Estimates, from a fitted model

# ML-estimated fundamental band gap [eV]; ML-estimated melting point [kelvins]; ML-estimated elastic modulus E [GPa]; ML-estimated bulk modulus [gigapascals]
Zn0.02In0.98Te0.01Sb0.99: 0.29 797 53 46.5
PbO₀.₈₃S₀.₁₇: 1.8 1046 38 21.4
MnAl2SnSe5: 2.1 1145 42 34.1
NaFe0.92Zn0.08Mo2O8: 2.2 1213 67 52
KZn₂N₃O₇: 3.3 666 38 32.7
Na₂BeGeS₄: 3.6 1124 45 37.7
Ge₀.₉₈Si₀.₀₂S: 1.6 883 52 36.3
BaCa₂Sb₂: 1.7 1675 46 30.4